These calculated values have been blurred a little, so none is exact

## monoclinic HfO2 [P2_1/c, monoclinic], complex formed by Si replacing Hf and a Hf vacancy
approximate HSE06 hybrid DFT results
remark: the host may rearrange around Si_Hf–v_Hf(0); Si_Hf–v_Hf can rearrange into a lower defect; the host may rearrange around v_Hf(0)
pair binding energy (Si_{Hf} (q = 0) + V_{Hf} (q = 0) → (Si_{Hf}–V_{Hf}) (q = 0), isolated defects minus complex): 1.38 eV

## 4H-SiC, complex formed by Ge replacing Si and a C interstitial
approximate HSE06 hybrid DFT results
pair binding energy (neutral pair from neutral constituents, isolated defects minus complex): 0.14 eV